NbLaO₃ (space group Pnma, #62) was studied in ML-r²SCAN, where its isotopically pure average lattice thermal conductivity at room temperature (r2SCAN, BTE) equals 5.5 W/(m K).
ZrCd₄H₁₅C₁₈N₆ (space group P-1, #2) (evaluated at temperature T = 300 K) was studied in ML-r²SCAN, where its κL (isotopically pure) equals 1.71 W/(m K).